ML-r²SCAN+rVV10 with HSE06 band edges gives TiSi(001)/BaSrTi2O6(110) [perovskite (100)] (remark: this method failed a lab check) an electron barrier of 0.2 eV.
ML-r²SCAN+rVV10 with HSE06 band edges predicts that δ-NbN(100)/InGa3N4(010) [wurtzite (11-20)] (remark: this method failed a lab check) has an electron barrier of 0.2 eV.
ML-r²SCAN+rVV10 with HSE06 band edges gives Fd-3m LuRh2(111) on Fm-3m Rb2Te(111) (remark: this method failed a lab check) an electron barrier of 0.1 eV.
ML-r²SCAN+rVV10 with HSE06 band edges gives TiIr3(100)/CdF2(111), coincidence cell 2 (remark: this method failed a lab check) an electron barrier of 0.4 eV.
ML-r²SCAN+rVV10 with HSE06 band edges gives I4/mmm SrGa4(103) on P42/nmc ZrO2(100) (remark: this method failed a lab check) an electron barrier of 1.3 eV.
ML-r²SCAN+rVV10 with HSE06 band edges gives I4/mmm La2BiO2(103) on I-42d SiO2(001) (remark: this method failed a lab check) an electron barrier of 2.7 eV.
ML-r²SCAN+rVV10 with HSE06 band edges gives MoSi2(001)/rhombohedral LaAlO3(01-12) (remark: this method failed a lab check) an electron barrier of 2.2 eV.
ML-r²SCAN+rVV10 with HSE06 band edges predicts that Fm-3m Th(100) on P-3m1 BaMg2P2(0001) (remark: this method failed a lab check) has an electron barrier of 0.1 eV.
ML-r²SCAN+rVV10 with HSE06 band edges gives Pnma Cr3C2(001) on Fddd Sc2Te3(001) (remark: this method failed a lab check) an electron barrier of 0.1 eV.
ML-r²SCAN+rVV10 with HSE06 band edges gives TiN(100)/PbF4(001) (remark: this method failed a lab check) an electron barrier of 0.0 eV.
ML-r²SCAN+rVV10 with HSE06 band edges gives ZrPtGe(100)/CrSi2(10-10) (remark: this method failed a lab check) an electron barrier of 1.1 eV.
ML-r²SCAN+rVV10 with HSE06 band edges gives Pt(100)/LaCuOS(001) (remark: this method failed a lab check) an electron barrier of 2.1 eV.